# Approximate values from a learned model for real and hypothetical materials (not calculations)

Q: What does ML-r²SCAN give for Sr2Pd3P3 in Immm?
A: The resistivity ρ at 300 K is 45.8 μΩ cm.

Task: estimate the ML-r²SCAN result for non-crystalline Zr0.63Al0.2Ge0.17O1.9 (remark: a learned potential made the glass).
Answer: static k value 17.5

Q: What does ML-r²SCAN give for Bi2(TeO3)2(TeO4) in C2/c?
A: The me* is 1.52 m₀.

Task: estimate the ML-r²SCAN result for the (10-10) surface of Mg2AlCu6 in P3m1.
Answer: surface energy 1.35 J m-2